# A fitted model's guesses for possibly hypothetical materials

Formula; Symmetry; Method; Transverse elastic wave velocity vt [km s⁻¹]
orthorhombic Y4N2P; No. 63; ML-r²SCAN; 3.77
PbGa4O7; C2/c; ML-r²SCAN; 2.42
tetragonal Rb3ZnH5; No. 140; ML-r²SCAN; 1.92
cubic ScIrPdZn; No. 216; ML-r²SCAN; 1.97